Machine-learning estimates, not calculations

With estimated r2SCAN+rVV10, we obtain for PtSi (011) [Pnma] grown on BaSnO<sub>3</sub> (110) [Pm-3m] (remark: this method failed a lab check: work of separation) a work of separation of 2.11 J/m².
Calculations on Fm-3m Pt(110) on Pa-3 CuS2(110) with estimated r2SCAN+rVV10 yield a work of separation of 2.55 J/m².
With estimated r2SCAN+rVV10, we obtain for Amm2 BaTiO3(100) on P42/nmc ZrO2(001) a work of separation of 1.72 J/m².
With estimated r2SCAN+rVV10, we obtain for Sc (0001)/V-terminated V<sub>3</sub>Si (001) (remark: this method has passed no lab check, and failed one on pairs that react) a work of separation of 3.48 J/m².
Calculations on Cmcm Fe3Al2Si4(010) on I4/mcm CuAl2(211) with estimated r2SCAN+rVV10 yield a work of separation of 2.85 J/m².
Calculations on Ru<sub>7</sub>B<sub>3</sub> (0001) [P6<sub>3</sub>mc] grown on LaCd (100) [Pm-3m] with estimated r2SCAN+rVV10 yield a work of separation of 3.98 J/m².
With estimated r2SCAN+rVV10, we obtain for Cmcm NiB(010) on Fddd TiGe2(111) a work of separation of 2.13 J/m².
Calculations on FeCo (110) [Pm-3m] grown on NbRu (110) [P4/mmm] with estimated r2SCAN+rVV10 yield a work of separation of 4.85 J/m².
Calculations on CuCl (110) [F-43m] grown on YCrO<sub>3</sub> (100) [Pnma] with estimated r2SCAN+rVV10 yield a work of separation of 1.13 J/m².
Calculations on Y<sub>3</sub>Ge<sub>5</sub> (011) [Fdd2] grown on Ni (100) [Fm-3m] with estimated r2SCAN+rVV10 yield a work of separation of 3.47 J/m².
With estimated r2SCAN+rVV10, we obtain for Fm-3m Yb(111) on F-43m InSb(110) (remark: this method failed a lab check: work of separation) a work of separation of 1.61 J/m².
With estimated r2SCAN+rVV10, we obtain for ZnAl<sub>2</sub>O<sub>4</sub> (110) [Fd-3m] grown on ScAuSn (110) [F-43m] a work of separation of 1.54 J/m².